To the reader: each result here is what a machine-learned model estimates the named functional would give, not a calculation or measurement. Some random noise has been added.

This section concerns a layer of Pt(111) on a substrate of SiO2(101) (α-cristobalite type) with O at an areal density of 4.9 nm^-2 sandwiched between them (remark: not checked against measurements), whose work of separation (relaxed separated slabs minus the joined interface, per unit area, with the impurity on its preferred side) in surrogate DFT-r2SCAN is 0.1 J/m^2.
Evaluating the pairing energy for neutral defects (energy cost of separating the pair) for a vacancy of Si next to interstitial Zr in zinc-blende SiGe (F-43m, an ordered alloy) with surrogate DFT-HSE06 gives 3.2 eV.
In the case of an interface between ScPd3 and Si(111) containing Sn occupying one Si site (remark: an idealized interface), the interface segregation energy from surrogate DFT-r2SCAN is -0.5 eV.
Surrogate DFT-HSE06 | the tellurium-vacancy pair (Te(As)–V(In)) in CuAu-type InGaAs2 (an ordered alloy) | complex binding energy (neutral defects, positive if bound) | 1.10 eV
Question: For an interstitial Sc atom added to the In2V complex in diamond cubic Si (#227) (remark: all defects neutral), what is the stepwise interstitial binding energy in surrogate DFT-HSE06? Answer: 2.0 eV.
Here the pairing energy for neutral defects (positive means attraction) for the V$_{\mathrm{Ga}}$–Nb$_{\mathrm{In}}$ pair in CuAu-I ordered In$_{0.5}$Ga$_{0.5}$As (ordered alloy structure) is given by surrogate DFT-HSE06 as about 1.6 eV.
Modelling an interstitial Na atom sitting between the GdSi2 (ThSi2 type) film and the Si(110) surface (remark: an idealized interface) with surrogate DFT-r2SCAN, one finds that the segregation energy per atom (most stable interface position minus a position inside the semiconductor) is about -2.04 eV.
As for a film of NiAl(110) on tungsten carbide-type MoC(10-10) with 0.83 ML of C at the interface (remark: not checked against measurements), the work of separation with surrogate DFT-r2SCAN comes out at 1.80 J/m^2.
